Estimates for ideal, clean interfaces

Crystal  Functional  Remark  Work of separation [J/m²]
Sn(100) on MoSi2(101) (molybdenum disilicide structure)  surrogate r2SCAN+rVV10  this method has passed no lab check, and failed one on pairs that react  1.67
potassium bismuth sulfide (11-20) grown on barium zincate (10-10)  surrogate r2SCAN+rVV10  -  0.77
P63/mmc Ho(0001) on I41md NbAs(001)  surrogate r2SCAN+rVV10  -  3.81
bcc tungsten(100) grown on cadmium diphosphide (010)  surrogate r2SCAN+rVV10  this method failed a lab check: work of separation  3.18